Ga2InZn4Al2Ba2 (space group I-4m2) was studied in ML-r2SCAN, where its bulk modulus equals 53 GPa.
Within ML-r2SCAN, Ba15Lu2Si2Hg3Te (space group Pmm2) is found to have a bulk modulus of 16.2 GPa.
Within ML-r2SCAN+rVV10, TlBiP2S6 (space group P21) is found to have a bulk modulus of 23.4 GPa.
Within ML-r2SCAN, K2LiNdB2O6 (space group Pbcm) is found to have a bulk modulus of 68 GPa.
WScAs3 (space group C2/m) was studied in ML-r2SCAN+rVV10, where its bulk modulus equals 110 GPa.
Within ML-r2SCAN, AuCu6Si2 (space group C2/m) is found to have a bulk modulus of 153 GPa.
Ta3Y2N4 (space group P-3) was studied in ML-r2SCAN, where its bulk modulus equals 236 GPa.
Zr2InN3 (space group P-3m1) was studied in ML-r2SCAN, where its bulk modulus equals 132 GPa.